These notes report only estimates from a machine-learned model of what the named methods would give, not calculations or measurements. Some random noise has been added.

Note on the Ag(111)/PdCoO₂(011̄2) stack with S at a dose of 4.6e14 cm^-2 between the layers (remark: not checked against measurements): impurity-modified work of separation with estimated r2SCAN is 0.64 J/m^2.
Based on estimated r2SCAN, the work of separation for RuAl(110) on MoB(112) with Cl at a dose of 2.6e14 cm^-2 between them (remark: not checked against measurements) is estimated at 1.4 J/m^2.
The predicted interfacial work of separation (both surfaces relaxed, impurity retained by the one that binds it more strongly) for Ru(0001) in contact with C54-type TiSi₂(010) across an interface containing N at 0.85 monolayer coverage (remark: not checked against measurements), using estimated r2SCAN, is about 1.11 J/m^2.
With the estimated r2SCAN+rVV10 functional, the work of separation (relaxed, with the impurity staying on whichever surface gives the lower energy) for Cu(111) on MoO₂(010) with B at a coverage of 0.58 ML trapped beneath the film (remark: this method has passed no lab check, and failed one on pairs that react) works out to about 1.8 J/m^2.
Using estimated r2SCAN, we find that the interfacial work of separation (both surfaces relaxed, impurity retained by the one that binds it more strongly) for an interface holding 9.7e14 atoms/cm² of Zr between Al₃Sc(111) and WSi₂(001) (remark: not checked against measurements) is about 2.8 J/m^2.
The relaxed film-substrate work of separation obtained with estimated r2SCAN+rVV10 for the In(101)-on-VSi-terminated V₃Si(001) interface carrying 11.0 atoms of B per square nanometre (remark: this method has passed no lab check, and failed one on pairs that react) is 1.72 J/m^2.
Estimated r2SCAN predicts the work of separation (relaxed separated slabs minus the joined interface, per unit area, with the impurity on its preferred side) for CuAu(101) on YOF(0001) with H at a dose of 1.3e15 cm^-2 between them (remark: not checked against measurements) to be 0.2 J/m^2.
Next is an interface holding S at a coverage of 1.67 ML between K(110) and MoC(101̄1) (remark: not checked against measurements), where estimated r2SCAN puts the interfacial work of separation (both surfaces relaxed, impurity retained by the one that binds it more strongly) at 1.49 J/m^2.
The interfacial work of separation for Ni(001) on TiO2-terminated SrTiO₃(001) with C at a coverage of 0.46 ML trapped beneath the film (remark: this method failed a lab check: a work of adhesion's change between two substrates), according to estimated r2SCAN+rVV10, is 1.54 J/m^2.
[estimated r2SCAN] The interfacial work of separation for Al-terminated AlB₂(0001) coated with Cd(0001), with 7.4 atoms/nm² of S at the boundary (remark: not checked against measurements) is about 0.00 J/m^2.
Next is Sr(001) deposited over a sheet density of 5.8e14 F atoms per cm² on LaScO₃(100) (remark: not checked against measurements), where estimated r2SCAN puts the relaxed adhesion energy (work per area to split the interface, minimized over which surface keeps the impurity) at 1.1 J/m^2.
